Rough figures, taken from calculations and perturbed at random

- HfO2, interstitial Ru atom [+1], polar orthorhombic, unpaired electrons: 1: approximate r2SCAN migration barrier (along [0 0 1]) 2.88 eV
- monoclinic ZrO2 (space group P21/c), one Ca atom in place of a host Zr atom and Ti at a site normally held by Zr on neighbouring sites: approximate HSE06 (remark: the host may rearrange around Ca_Zr–Ti_Zr(+1); a lower state of Ca_Zr–Ti_Zr(+1) may be missing; the host may rearrange around Ca_Zr(0); the host may rearrange around Ti_Zr(+2)) binding energy (Fermi level at the host's own trapped hole's level) 0.51 eV
- hexagonal GaN, complex of As at a N site and substitutional C on the N sublattice: approximate HSE06 0/-1 ionization level above the VBM 0.9 eV
- alpha-Al2O3 (space group R-3c), Ga_Al-Zr_Al complex: approximate HSE06 binding energy (positive if they attract) (Ga_Al(0) + Zr_Al(-1) → Ga_Al–Zr_Al(-1)) 1.38 eV
- silicon, complex of B replacing a Si atom and Ga replacing a Si atom: approximate HSE06 E_C − ε(-1/-2) 0.82 eV
- SiC (space group P63mc), O_C bound to a nearest-neighbour C vacancy, q = +2, 4H: approximate HSE06 long-range migration barrier (within the (0 0 1) plane) 4.38 eV